amorphous Hf82Zr18 oxynitride with 81% N was studied in ML-r2SCAN+rVV10 (remark: a learned potential made the glass), where its material density equals 9.48 g/cm³.
Within ML-r2SCAN+rVV10, Se<sub>50</sub>Te<sub>27</sub>Ge<sub>20</sub>In<sub>3</sub> glass (remark: a learned potential made the glass) is found to have a material density of 4.72 g/cm³.
Si<sub>0.92</sub>Y<sub>0.08</sub>O<sub>0.55</sub>N<sub>0.94</sub> glass was studied in ML-r2SCAN+rVV10 (remark: a learned potential made the glass), where its material density equals 3.07 g/cm³.
Within ML-DFT-r2SCAN, amorphous W37B49Co14 (remark: a learned potential made the glass) is found to have a material density of 13.11 g/cm³.
Within ML-r2SCAN+rVV10, As<sub>51</sub>Te<sub>27</sub>Si<sub>22</sub> glass (remark: a learned potential made the glass) is found to have a material density of 4.52 g/cm³.
Within ML-r2SCAN+rVV10, amorphous Ta13Sb4S83 (remark: a learned potential made the glass) is found to have a material density of 3.21 g/cm³.
amorphous Hf58Al18B12Ca12 oxide was studied in ML-r2SCAN+rVV10 (remark: a learned potential made the glass), where its material density equals 7.08 g/cm³.
Within ML-r2SCAN+rVV10, Ti<sub>0.67</sub>In<sub>0.25</sub>Ba<sub>0.08</sub>O<sub>0.79</sub>N<sub>0.67</sub> glass (remark: a learned potential made the glass) is found to have a material density of 4.94 g/cm³.
In<sub>2</sub>O<sub>3</sub>-Y<sub>2</sub>O<sub>3</sub>-SiO<sub>2</sub>-BaO glass (molar ratio 45.2:13.5:22.2:19) was studied in ML-r2SCAN+rVV10 (remark: a learned potential made the glass), where its material density equals 5.78 g/cm³.
Within ML-r2SCAN+rVV10, amorphous N53Si47 oxynitride with 54% N (remark: a learned potential made the glass) is found to have a material density of 3.22 g/cm³.
Se<sub>62</sub>Ge<sub>21</sub>Ga<sub>17</sub> glass was studied in ML-r2SCAN+rVV10 (remark: a learned potential made the glass), where its material density equals 4.49 g/cm³.
Within ML-DFT-r2SCAN, non-crystalline Fe<sub>74</sub>B<sub>12</sub>Si<sub>10</sub>Bi<sub>4</sub> (remark: a learned potential made the glass) is found to have a material density of 7.40 g/cm³.
Te<sub>71</sub>Si<sub>19</sub>Sn<sub>10</sub> glass was studied in ML-r2SCAN+rVV10 (remark: a learned potential made the glass), where its material density equals 5.04 g/cm³.
Within ML-r2SCAN+rVV10, Si<sub>0.88</sub>La<sub>0.12</sub>O<sub>1.41</sub>N<sub>0.35</sub> glass (remark: a learned potential made the glass) is found to have a material density of 3.02 g/cm³.
Fe<sub>31</sub>P<sub>30</sub>B<sub>29</sub>Ge<sub>10</sub> glass was studied in ML-DFT-r2SCAN (remark: a learned potential made the glass), where its material density equals 5.40 g/cm³.
Within ML-r2SCAN+rVV10, SiO<sub>2</sub>-Bi<sub>2</sub>O<sub>3</sub>-TiO<sub>2</sub> glass (molar ratio 80.2:9.9:9.9) (remark: a learned potential made the glass) is found to have a material density of 3.47 g/cm³.
Within ML-r2SCAN+rVV10, As<sub>50</sub>Se<sub>50</sub> glass (remark: a learned potential made the glass) is found to have a material density of 4.46 g/cm³.
amorphous In48Zn38Hf8Sn6 oxide was studied in ML-r2SCAN+rVV10 (remark: a learned potential made the glass), where its material density equals 6.76 g/cm³.
Within ML-DFT-r2SCAN, non-crystalline Co<sub>44</sub>B<sub>31</sub>Fe<sub>15</sub>Ni<sub>10</sub> (remark: a learned potential made the glass) is found to have a material density of 7.84 g/cm³.
Within ML-DFT-r2SCAN, non-crystalline Fe<sub>69</sub>Zr<sub>18</sub>Al<sub>13</sub> (remark: a learned potential made the glass) is found to have a material density of 6.84 g/cm³.
Within ML-DFT-r2SCAN, non-crystalline Fe<sub>91</sub>Hf<sub>5</sub>Al<sub>4</sub> (remark: a learned potential made the glass) is found to have a material density of 8.01 g/cm³.
Within ML-r2SCAN+rVV10, Te<sub>60</sub>Ga<sub>18</sub>Ge<sub>14</sub>Sb<sub>8</sub> glass (remark: a learned potential made the glass) is found to have a material density of 5.47 g/cm³.
SiO<sub>2</sub>-ZrO<sub>2</sub>-Ta<sub>2</sub>O<sub>5</sub> glass (molar ratio 48.9:37.5:13.6) was studied in ML-r2SCAN+rVV10 (remark: a learned potential made the glass), where its material density equals 4.58 g/cm³.
Within ML-r2SCAN+rVV10, Si<sub>38</sub>Se<sub>37</sub>Te<sub>25</sub> glass (remark: a learned potential made the glass) is found to have a material density of 3.63 g/cm³.
In<sub>37</sub>Te<sub>31</sub>Se<sub>20</sub>Ge<sub>12</sub> glass was studied in ML-r2SCAN+rVV10 (remark: a learned potential made the glass), where its material density equals 5.72 g/cm³.
Al<sub>0.57</sub>Si<sub>0.43</sub>O<sub>0.84</sub>N<sub>0.58</sub> glass was studied in ML-r2SCAN+rVV10 (remark: a learned potential made the glass), where its material density equals 2.98 g/cm³.
HfO<sub>2</sub>-Ta<sub>2</sub>O<sub>5</sub>-Al<sub>2</sub>O<sub>3</sub> glass (molar ratio 83:12.3:4.7) was studied in ML-r2SCAN+rVV10 (remark: a learned potential made the glass), where its material density equals 8.80 g/cm³.
amorphous La0.7Ge0.19Ta0.11OxNy (N/(N+O) = 0.23) was studied in ML-r2SCAN+rVV10 (remark: a learned potential made the glass), where its material density equals 6.34 g/cm³.
Ge<sub>37</sub>Se<sub>33</sub>In<sub>30</sub> glass was studied in ML-r2SCAN+rVV10 (remark: a learned potential made the glass), where its material density equals 5.57 g/cm³.
SiO<sub>2</sub>-WO<sub>3</sub>-ZnO glass (molar ratio 75:18:7) was studied in ML-r2SCAN+rVV10 (remark: a learned potential made the glass), where its material density equals 3.16 g/cm³.
Within ML-r2SCAN+rVV10, SrO-TiO<sub>2</sub> glass (molar ratio 77:23) (remark: a learned potential made the glass) is found to have a material density of 4.31 g/cm³.
amorphous Ti59Cu41 was studied in ML-DFT-r2SCAN (remark: a learned potential made the glass), where its material density equals 6.04 g/cm³.